Surrogate-model predictions

Q: What does ML-estimated DFT-HSE06 give for the vacancy–vacancy complex (V_Al–V_Al) in theta-aluminum oxide (remark: shallow levels aren't counted)?
A: The ε(-/2-) − Ev is 1.56 eV.

Task: estimate the surrogate DFT-r2SCAN result for Te migration by the interstitial mechanism in SnO (P4/nmm) (tetragonal, charge -2).
Answer: migration barrier 0.66 eV

Q: What does ML-predicted DFT-HSE06 give for the carbon–magnesium complex (C_Ca–Mg_Ca) in α-calcium fluoride?
A: The binding energy Eb (isolated defects minus complex) for n-type limit, EF = Ec is 0.44 eV.

Q: What does estimated DFT-HSE06 give for interstitial rhenium (Re_i) diffusion in rutile stannic oxide (P42/mnm) (+2 charge state)?
A: The migration barrier is 1.77 eV.

Q: What does ML-estimated DFT-HSE06 give for the calcium–carbon complex (Ca_Ga–C_i) in gallium(III) phosphide (remark: shallow levels aren't counted)?
A: The ε(2-/3-) − Ev is 2.23 eV.

Task: estimate the surrogate DFT-HSE06 result for As on N's site next to Si on Al's site in wurtzite AlN (P63mc).
Answer: binding energy Eb (isolated defects minus complex) for (As_N–Si_Al)^{+} from As_N^{0} + Si_Al^{+} 0.35 eV

Q: What does surrogate DFT-HSE06 give for the magnesium–carbon complex (Mg_Ti–C_i) in anatase titania?
A: The binding energy Eb (isolated defects minus complex) for neutral defects is 5.48 eV.

Task: estimate the surrogate DFT-HSE06 result for the nickel–carbon complex (Ni_Si–C_i) in 4H-silicon carbide (remark: shallow levels aren't counted).
Answer: ε(0/-) − Ev 2.1 eV

Q: What does ML-predicted DFT-HSE06 give for the carbon–hydrogen complex (C_Ge–H_i) in zinc blende SiGe (F-43m) (modeled as an ordered alloy) (remark: shallow levels aren't counted)?
A: The ε(+/0) − Ev is 0.29 eV.

Q: What does ML-DFT-HSE06 give for the lithium–tellurium complex (Li_Al–Te_As) in aluminum arsenide?
A: The binding energy Eb (isolated defects minus complex) for EF = Ev + Eg/2 is 1.17 eV.

Task: estimate the ML-estimated DFT-HSE06 result for the copper–sodium complex (Cu_i–Na_i) in magnesia.
Answer: binding energy Eb (isolated defects minus complex) for n-type limit, EF = Ec 0.87 eV

Task: estimate the ML-estimated DFT-HSE06 result for the yttrium–nitrogen complex (Y_Ce–N_i) in ceria (cerium dioxide) (Fm-3m) (remark: shallow levels aren't counted).
Answer: ε(0/-) − Ev 2.35 eV

Q: What does surrogate DFT-HSE06 give for the lutetium–nitrogen complex (Lu_Ga–N_O) in IGZO (P2/m) (modeled as an ordered alloy) (remark: shallow levels aren't counted)?
A: The ε(2+/0) − Ev is 1.1 eV.

Task: estimate the ML-predicted DFT-HSE06 result for the silver–aluminum complex (Ag_Si–Al_Si) in low quartz (silicon dioxide) (remark: shallow levels aren't counted).
Answer: ε(2-/3-) − Ev 4.31 eV

Q: What does estimated DFT-HSE06 give for Cd on Hf's site next to In on Hf's site in monoclinic HfO2 (P21/c)?
A: The binding energy Eb (isolated defects minus complex) for (Cd_Hf–In_Hf)^{+} from Cd_Hf^{+} + In_Hf^{0} is 0.67 eV.

Q: What does surrogate DFT-HSE06 give for the arsenic–gallium complex (As_B–Ga_B) in cubic boron nitride (remark: shallow levels aren't counted)?
A: The ε(0/-) − Ev is 5.38 eV.

Q: What does ML-DFT-HSE06 give for the gold–boron complex (Au_Ge–B_Ge) in germanium (remark: shallow levels aren't counted)?
A: The ε(+/0) − Ev is 0.02 eV.

Task: estimate the ML-estimated DFT-HSE06 result for the carbon–lithium complex (C_O–Li_Ge) in argutite (germania) (remark: shallow levels aren't counted).
Answer: ε(5+/4+) − Ev 0.56 eV

Task: estimate the ML-predicted DFT-r2SCAN result for N migration by the interstitial mechanism in HfSiO4 (I41/amd) (zircon-type, charge -1).
Answer: migration barrier 1.14 eV

Task: estimate the ML-DFT-HSE06 result for Ca on Ga's site next to Sc on Ga's site in wurtzite GaN (P63mc) (remark: shallow levels aren't counted).
Answer: ε(+/0) − Ev 0.07 eV

Task: estimate the ML-predicted DFT-HSE06 result for P on C's site next to Sb on C's site in C (Fd-3m).
Answer: binding energy Eb (isolated defects minus complex) for (P_C–Sb_C)^{2+} from P_C^{+} + Sb_C^{+} -3.35 eV

Q: What does ML-DFT-HSE06 give for Hf on La's site next to Zn on La's site in hexagonal La2O3 (P-3m1)?
A: The binding energy Eb (isolated defects minus complex) for (Hf_La–Zn_La)^{3-} from Hf_La^{0} + Zn_La^{3-} is 0.52 eV.

Q: What does ML-estimated DFT-HSE06 give for Y on Cu's site next to interstitial Cu in Cu2O (Pn-3m)?
A: The binding energy Eb (isolated defects minus complex) for EF = Ev + Eg/2 is 0.56 eV.

Q: What does ML-DFT-HSE06 give for the sodium–vacancy complex (Na_Si–V_N) in beta-silicon nitride (remark: shallow levels aren't counted)?
A: The ε(0/2-) − Ev is 1.91 eV.

Task: estimate the ML-estimated DFT-HSE06 result for Hf on Y's site next to Nb on Y's site in cubic Y2O3 (Ia-3) (remark: shallow levels aren't counted).
Answer: ε(0/-) − Ev 5.37 eV

Task: estimate the ML-DFT-HSE06 result for Cu on Ga's site next to Mg on Ga's site in zinc-blende GaAs (F-43m) (remark: shallow levels aren't counted).
Answer: ε(2-/3-) − Ev 0.86 eV

Task: estimate the surrogate DFT-HSE06 result for Cl on N's site next to Cl on N's site in Si2N2O (Cmc21) (remark: shallow levels aren't counted).
Answer: Ec − ε(2+/0) 3.05 eV

Task: estimate the ML-predicted DFT-HSE06 result for the iron–vacancy complex (Fe_Ti–V_Ti) in tetragonal STO.
Answer: binding energy Eb (isolated defects minus complex) for n-type limit, EF = Ec -0.49 eV

Task: estimate the ML-estimated DFT-HSE06 result for the fluorine–gallium complex (F_O–Ga_Sc) in C-type scandia.
Answer: binding energy Eb (isolated defects minus complex) for (F_O–Ga_Sc)^{-} from F_O^{+} + Ga_Sc^{2-} 1.12 eV

Task: estimate the ML-estimated DFT-r2SCAN result for As migration by the interstitial mechanism in WS2 (P63/mmc) (bulk 2H, charge -1).
Answer: migration barrier 0.99 eV

Q: What does estimated DFT-HSE06 give for the vacancy–copper complex (V_As–Cu_i) in CuAu-type GaInAs2 (modeled as an ordered alloy)?
A: The binding energy Eb (isolated defects minus complex) for neutral defects is 0.5 eV.

Q: What does estimated DFT-HSE06 give for the fluorine–nitrogen complex (F_O–N_i) in zinc(II) oxide?
A: The binding energy Eb (isolated defects minus complex) for (F_O–N_i)^{2+} from F_O^{+} + N_i^{+} is -0.52 eV.